{"compound": "Te₇₄Sn₁₆Ge₁₀ glass", "method": "ML-r2SCAN+rVV10", "remark": "a learned potential made the glass", "formation energy [eV/atom]": 0.02}
{"compound": "Zn₀.₂₅Mg₀.₇₅S₀.₄₃₇₅Te₀.₅₆₂₅/InAs₀.₅₆₂₅P₀.₁₈₇₅Sb₀.₂₅ heterostructure, coherently strained to (001)-oriented Zn₀.₅₆₂₅Cd₀.₄₃₇₅Te", "method": "ML-HSE06 + spin-orbit coupling", "remark": "this method failed a lab check", "electron barrier from the first layer into the second [eV]": -1.33}
{"compound": "Nd2Sm2Si4S7O7", "space_group": "P63mc", "method": "ML-r2SCAN", "electronic permittivity": 4.33}
{"compound": "CuHf₇O₁₆", "space_group": "P1, #1", "method": "ML-HSE06", "predicted band gap [eV]": 1.79}
{"compound": "Au", "space_group": "Fm-3m", "system": "dilute Mo solute", "method": "ML-r2SCAN", "heat of solution from its element [eV]": 1.35}
{"compound": "Sr₀.₇₆Zr₀.₂₄O₁.₁₁N₀.₀₈ glass", "method": "ML-r2SCAN with HSE06's shift", "remark": "a learned potential made the glass; this method failed a lab check", "predicted Tauc gap [eV]": 3.68}
{"compound": "Rb2CaP4O12", "space_group": "I-4c2", "method": "ML-r2SCAN", "hole mass [m_e]": 12.8}
{"compound": "NaCa₄AlZnO₇", "space_group": "Cmmm, #65", "method": "ML-r2SCAN", "bulk modulus [GPa]": 127}
{"compound": "Ti₅Si₃ on top of ZnO(0001)", "method": "ML-r2SCAN", "interface energy [J/m²]": -2.02}
{"compound": "Ba4CaS5", "space_group": "R-3m", "method": "ML-r2SCAN+rVV10", "electron effective mass [electron masses]": 0.48}
{"compound": "Se₄₄Te₄₀Ge₁₆ glass", "method": "ML-r2SCAN+rVV10", "remark": "a learned potential made the glass", "formation energy [eV/atom]": -0.03}
{"compound": "Pm-3m TbMg(111) on Fm-3m ZrO2(111)", "method": "ML-r2SCAN+rVV10 with HSE06 band edges", "remark": "this method failed a lab check; 4f levels left out", "electron barrier [eV]": 0.61}
{"compound": "CsSrFe₃O₆", "space_group": "P2₁, #4", "method": "ML-PBEsol+U", "remark": "without LO-TO splitting", "highest zone-center phonon [cm⁻¹]": 746}
{"compound": "rubidium tellurate (Rb₂TeO₄)", "space_group": "Pnma, #62", "method": "ML-r2SCAN", "hole mass [m_e]": 10.3}
{"compound": "Ag₂BeSnSe₄", "space_group": "I4̄, #82", "method": "ML-HSEsol", "predicted band gap [eV]": 1.45}
{"compound": "LiMg₂AlH₇", "space_group": "P2₁, #4", "method": "ML-HSE06", "electronic permittivity": 3.90}
{"compound": "amorphous SiO2/HfO2 with an oxide layer of 50% Mg and 50% Y", "method": "ML-r2SCAN", "remark": "a learned potential made the glass; this method failed a lab check; the HfO2 is largely crystalline", "threshold shift [V]": -0.371}
{"compound": "TaIr on top of β-Ga₂O₃(001)", "method": "ML-r2SCAN", "interface energy [J/m²]": 0.85}
{"compound": "CaCd3In4Te10", "space_group": "P21/m", "method": "ML-r2SCAN+rVV10", "electron effective mass [electron masses]": 0.198}
{"compound": "RbSc₂CuSe₄", "space_group": "Cmcm, #63", "system": "at 300 K", "method": "ML-r2SCAN+rVV10", "isotopically pure lattice thermal conductivity [W/(m K)]": 2.51}
{"compound": "KTiO(VO₃)₃", "space_group": "P2₁, #4", "method": "ML-r2SCAN+rVV10", "remark": "without LO-TO splitting", "highest zone-center phonon [cm⁻¹]": 1055}
{"compound": "Y₁₀Sc₅Al₄Ni₃Ir₂", "space_group": "I4̄, #82", "method": "ML-r2SCAN", "plasma frequency [eV]": 1.42}
{"compound": "P63/mmc Ti2AlC(0001) on Pm-3m ScPt3(111)", "method": "ML-r2SCAN+rVV10", "remark": "this method failed a lab check", "work of separation [J/m²]": 5.11}
{"compound": "tetragonal WSi₂(001)/B3 BeTe(110) interface", "method": "ML-r2SCAN+rVV10", "remark": "this method failed a lab check", "work of separation [J/m²]": 0.92}
{"compound": "Si₆₉W₂₅H₆ glass (1.956 g/cm3)", "method": "ML-r2SCAN+rVV10", "remark": "a learned potential made the glass", "formation energy [eV/atom]": 0.30}
{"compound": "Hf on top of F-terminated diamond(111)", "method": "ML-r2SCAN with HSE06 band edges", "remark": "this method failed a lab check", "electron barrier [eV]": 0.72}
{"compound": "YCu₃Ga₄", "space_group": "P4/mmm, #123", "system": "point defect V_Cu×, Cu-rich", "method": "ML-r2SCAN", "formation energy [eV]": 0.60}
{"compound": "BaCd₂P₂", "space_group": "P3̄m1, #164", "method": "ML-r2SCAN", "static dielectric constant": 19.6}
{"compound": "Ta5Si3 on BAs(110)", "method": "ML-r2SCAN", "interface energy [J/m²]": 1.70}
{"compound": "YCu3Ru4O12", "space_group": "Im-3", "method": "ML-HSE06", "predicted band gap [eV]": 0.00}
{"compound": "Mg₃Co₆O₁₁", "space_group": "P3̄m1, #164", "system": "Mg–Co antisite pair, charge: 0", "method": "ML-r2SCAN", "energy to exchange two nearby atoms [eV]": 0.23}
{"compound": "Ti₂ZnAl₃", "space_group": "Cmmm, #65", "method": "ML-r2SCAN", "plasma frequency [eV]": 4.13}